Machine-learning estimates, not calculations

According to surrogate r2SCAN+rVV10, cubic Y2O3(110) on a monoclinic ScTaO4(110) substrate has a work per unit area to separate the interface into two free surfaces of 2.77 J/m2.

At the surrogate r2SCAN+rVV10 level, orthorhombic Nb2C(100) on a tetragonal LaCuOSe(101) substrate (remark: this method failed a lab check: work of separation) shows a work per unit area to separate the interface into two free surfaces of 2.04 J/m2.

At the surrogate r2SCAN+rVV10 level, orthorhombic V3B4(001) on a tetragonal Sn(101) substrate shows a work per unit area to separate the interface into two free surfaces of 3.28 J/m2.

According to surrogate r2SCAN+rVV10, fluorite-type PtIn2(110) on a hexagonal Nb2GaC(10-10) substrate has a work per unit area to separate the interface into two free surfaces of 1.7 J/m2.

At the surrogate r2SCAN+rVV10 level, hexagonal Ru(0001) on a cubic LaMg(111) substrate shows a work per unit area to separate the interface into two free surfaces of 3.14 J/m2.

At the surrogate r2SCAN+rVV10 level, hexagonal Nb3Se4(10-10) on a triclinic Mg2V2O7(001) substrate (remark: this method failed a lab check: work of separation) shows a work per unit area to separate the interface into two free surfaces of 1.12 J/m2.

According to surrogate r2SCAN+rVV10, γ-Ni(110) on a hexagonal Zr5Si3(10-10) substrate has a work per unit area to separate the interface into two free surfaces of 4.27 J/m2.

At the surrogate r2SCAN+rVV10 level, hexagonal BeO(11-20) on a cubic Mg2Si(110) substrate shows a work per unit area to separate the interface into two free surfaces of 0.37 J/m2.

According to surrogate r2SCAN+rVV10, cubic ZnTe(100) on a tetragonal InGaSb2(001) [zincblende (100)] substrate has a work per unit area to separate the interface into two free surfaces of 0.82 J/m2.

At the surrogate r2SCAN+rVV10 level, A15 W(100) on a D03 LaMg3(110) substrate shows a work per unit area to separate the interface into two free surfaces of 3.14 J/m2.

According to surrogate r2SCAN+rVV10, Pnma ZrPtGe(001) on P-6m2 ZrTe(11-20) has a work per unit area to separate the interface into two free surfaces of 2.65 J/m2.

At the surrogate r2SCAN+rVV10 level, cubic HfC(100) on a monoclinic Ba3P14(010) substrate (remark: this method failed a lab check: work of separation) shows a work per unit area to separate the interface into two free surfaces of 0.82 J/m2.

At the surrogate r2SCAN+rVV10 level, hexagonal Re(10-10) on a tetragonal HfH2(112) substrate shows a work per unit area to separate the interface into two free surfaces of 3.45 J/m2.

According to surrogate r2SCAN+rVV10, Pm-3m YPt3(110) on P-3m1 Cs2PtC2(10-10) (remark: this method failed a lab check: work of separation) has a work per unit area to separate the interface into two free surfaces of 0.85 J/m2.

At the surrogate r2SCAN+rVV10 level, orthorhombic Zr3AlN(001) on a zircon GdVO4(110) substrate (remark: this method failed a lab check: work of separation) shows a work per unit area to separate the interface into two free surfaces of 2.08 J/m2.

At the surrogate r2SCAN+rVV10 level, CrB-type TaB(111) on a cubic TaN(100) substrate shows a work per unit area to separate the interface into two free surfaces of 3.47 J/m2.